Surrogate-model predictions

MgB2(10-10) [P6/mmm]/AlInAs2(001) [P-4m2] [zincblende (100)] stack; ML-predicted r²SCAN+rVV10 (remark: this method failed a lab check: work of separation); work of separation: 1.5 J m-2
Pnma Ru4Si3(001) on I4/mmm TiAl3(112); ML-predicted r²SCAN+rVV10; work of separation: 3.8 J m-2
Fd-3m LiGa(110) on P-4m2 AlInAs2(001) [zincblende (100)]; ML-predicted r²SCAN+rVV10 (remark: this method failed a lab check: work of separation); work of separation: 1.2 J m-2
Pm-3m NdCd(100) on Pm-3m ScRh3(100); ML-predicted r²SCAN+rVV10; work of separation: 4.6 J m-2
AlGaN2(010) [Pmc21] [wurtzite (10-10)]/Ba2TiO4(010) [P21/c] stack; ML-predicted r²SCAN+rVV10; work of separation: 1.1 J m-2
W(100) [Im-3m]/Ti4O5(101) [I4/m] stack; ML-predicted r²SCAN+rVV10; work of separation: 4.7 J m-2
CuAlO2(01-12) [R-3m]/GaGeTe(0001) [R-3m] stack; ML-predicted r²SCAN+rVV10; work of separation: 0.4 J m-2
TiSi2(010) [Fddd]/PtSb(10-10) [P63/mmc] stack; ML-predicted r²SCAN+rVV10; work of separation: 1.9 J m-2
TiAl3(112) [I4/mmm]/ZrB12(100) [Fm-3m] stack; ML-predicted r²SCAN+rVV10; work of separation: 3.8 J m-2
ScS(100) [Fm-3m]/BaCu4S3(010) [Cmcm] stack; ML-predicted r²SCAN+rVV10 (remark: this method failed a lab check: work of separation); work of separation: 0.4 J m-2
SrZrO3(100) [Pm-3m]/CdGeAs2(100) [I-42d] stack; ML-predicted r²SCAN+rVV10; work of separation: 1.2 J m-2
TiO(20-1) [C2/m]/YCo5(0001) [P6/mmm] stack; ML-predicted r²SCAN+rVV10; work of separation: 3.1 J m-2
Pt2Te3(0001) [R-3m]/TiSi2(001) [Cmcm] stack; ML-predicted r²SCAN+rVV10; work of separation: 0.8 J m-2
Fm-3m LuN(100) on P4mm BaTiO3(110); ML-predicted r²SCAN+rVV10; work of separation: 1.2 J m-2
Ta5N6(10-10) [P63/mcm]/HoHg(100) [Pm-3m] stack; ML-predicted r²SCAN+rVV10; work of separation: 4.4 J m-2
P6/mmm TiB2(10-11) on F-43m SiC(100); ML-predicted r²SCAN+rVV10 (remark: this method failed a lab check: work of separation); work of separation: 5.1 J m-2